Estimates, from a fitted model

# ML-estimated band-gap energy [electron-volts]; ML-estimated Debye temperature [K]; ML-estimated formation enthalpy [eV/atom]; ML-estimated modulus of rigidity [gigapascals]; ML-estimated H_V [GPa]
PbNi$_2$O$_2$ = 1.42, 230, -0.9, 30.8, 4.3
K3CoC6B6 = 1.48, 590, -0.20, 57, 9
Mg1 O8 P2 Ti1 = 3.38, 600, -2.9, 58, 9
Hf$_{0.71}$Ti$_{0.29}$GeO$_4$ = 3.98, 530, -2.8, 86, 11
Rb$_9$P$_2$B$_3$O$_{14}$ = 5.12, 260, -2.5, 16.1, 2.8
Cs$_{0.96}$Rb$_{0.04}$Br [Pm-3m] = 7.06, 150, -2.1, 8.4, 0.17
HgBaSiSe$_4$ = 2.71, 170, -1.1, 15.8, 1.8
AgAl4NdS8 = 2.92, 300, -1.4, 22.7, 3.3
GaRbTe$_2$ = 1.70, 150, -0.8, 10.2, 1.0
Ag1 Fe1 S4 Zr1 = 1.02, 260, -1.0, 23.5, 2.5
CuLa$_3$SiSe$_7$ = 2.14, 240, -1.6, 29.1, 4.1
Na5In0.95Dy0.05O4 = 3.28, 410, -1.7, 28.4, 2.5
In$_3$LiTe$_5$ = 1.39, 160, -0.55, 12.6, 1.5
Lu$_7$RbO$_{11}$ = 5.42, 370, -3.7, 68, 11
LaCsO$_2$ = 4.48, 270, -2.9, 34.0, 3.7
MnBiS2I [C2/m] = 1.44, 180, -0.63, 18.8, 1.2